formula; symmetry; case; theory; remark; result
MoIr3 contact to Ge(111); -; -; ML-r2SCAN with HSE06 band edges; this method failed a lab check; n-SBH 0.64 eV
Ti2Pd3; Cmcm; (110) surface; ML-DFT (r2SCAN); -; γ_surf 1.81 J/m2
LaTa21B4As14C7; I4/m; -; ML-DFT (r2SCAN); -; electron-phonon resistivity at 300 K 51 μΩ-cm
a-Ga0.1Ge0.08Si0.06Se0.76; -; -; ML-r2SCAN+rVV10; a learned potential made the glass; E-modulus 15.9 GPa
β-Al0.75In0.25GaO3/β-Al1.5In0.5O3 heterojunction, pseudomorphic on β-AlGaO3(−201); -; -; an ML model of a dielectric-dependent hybrid with spin–orbit coupling; this method failed a lab check; electron barrier from β-Al0.75In0.25GaO3 into β-Al1.5In0.5O3 0.45 eV
Mn2Ti3O8; C2/m; -; ML-r2SCAN+U and HSE06; -; static dielectric constant ε0 37.9
Si in Pd at 900 K; -; -; ML-DFT (r2SCAN); -; Gibbs energy of GB segregation -0.91 eV
YFeO3 (yttrium orthoferrite); Pnma; (Fe_Y + Y_Fe) defect complex, charge: 0; ML-DFT (r2SCAN); -; defect formation energy E_form of a closely spaced antisite pair 2.64 eV
Ca6Nb16N; Im-3m; neutral N vacancy, N-rich; ML-DFT (r2SCAN); -; ΔEf 3.85 eV
Al2Te2S; Imm2; at 300 K; ML-r2SCAN+rVV10; -; kL (no isotope scattering) 7.7 W/mK
GaTe monolayer on a TiSe2 electrode; -; -; ML-r2SCAN+rVV10; -; energy per unit area to separate the interface into unrelaxed slabs 0.25 J/m2
In0.375Al0.625Sb/AlAs0.125Sb0.875 heterojunction, pseudomorphic on In0.5625Ga0.4375Sb(110); -; -; ML-HSE06 with spin–orbit coupling; this method failed a lab check; hole barrier from In0.375Al0.625Sb into AlAs0.125Sb0.875 0.10 eV
RaSi2S5; I-42d; (101) surface; ML-DFT (r2SCAN); -; ionization potential 5.55 eV
Fm-3m Pt(111) on R3m MoS2(0001); -; -; ML-r2SCAN+rVV10 with HSE06 band edges; this method failed a lab check; n-SBH 0.77 eV
Ca3AlN3; Cmce; -; ML-hybrid DFT (HSE06); -; predicted bandgap 3.10 eV
In0.4375Ga0.5625Sb/Al0.625Ga0.375As0.4375Sb0.5625 on GaSb(001); -; -; ML-HSE06 with spin–orbit coupling; this method failed a lab check; hole barrier from In0.4375Ga0.5625Sb into Al0.625Ga0.375As0.4375Sb0.5625 0.53 eV
a-B0.53Al0.24Ca0.23O1.385; -; -; ML-r2SCAN+rVV10; a learned potential made the glass; density ρ 2.53 g/cc
TiN(001) on β-silicon nitride-structured Si3N4(0001); -; -; ML-r2SCAN+rVV10; this method failed a lab check; work of separation 1.84 J/m2
amorphous As48Mg40Ti12 oxide; -; -; ML-DFT (r2SCAN); a learned potential made the glass; energy of formation -2.47 eV atom⁻¹
Na2Li4Te; I4/mmm; (107) slab; ML-DFT-PBEsol; -; γ_surf 0.31 J/m2
AlGaS3; C2; (10-2) slab; ML-r2SCAN+rVV10; -; γ_surf 0.62 J/m2
In0.9375Al0.0625As0.3125P0.6875/InP on In0.25Al0.75As(001); -; -; ML-HSE06 with spin–orbit coupling; this method failed a lab check; hole barrier from In0.9375Al0.0625As0.3125P0.6875 into InP 0.18 eV
Ti2BiRh; R3m; -; ML-DFT (r2SCAN); -; Drude plasma frequency 1.88 eV
monolayer α-In2Se3 (tetrahedral In down) on ZrN(100); -; -; ML-r2SCAN+rVV10 with HSE06 band edges; this method failed a lab check; n-SBH -0.02 eV
In2AgC; P63/mmc; -; ML-DFT (r2SCAN); -; shear elastic modulus 30.7 GPa
amorphous Bi2Si2O7–SiGe3 interface; -; -; ML-r2SCAN with hybrid band edges; "a learned potential made the glass; this method failed a lab check"; electron barrier from SiGe3 into Bi2Si2O7 1.47 eV
TcOsSb4; P2/m; -; ML-DFT (r2SCAN); -; formation energy per atom -0.06 eV atom⁻¹
CaZnIn4S8; R3m; -; ML-DFT (r2SCAN); -; electron effective mass m* 0.164 m₀
amorphous S48Ta35Y17 oxide; -; -; ML-DFT (r2SCAN); a learned potential made the glass; energy of formation -2.70 eV atom⁻¹
ErTiSi; P4/nmm; (001) surface; ML-DFT (r2SCAN); -; E_vac − EF 2.86 eV
a-Ge0.41As0.35Se0.24; -; -; ML-hybrid DFT (HSE06); a learned potential made the glass; predicted band gap (tail states excluded) 1.60 eV
Rh(001) on Y2SiO5(001); -; -; ML-r2SCAN+rVV10; this method failed a lab check; work of separation 1.34 J/m2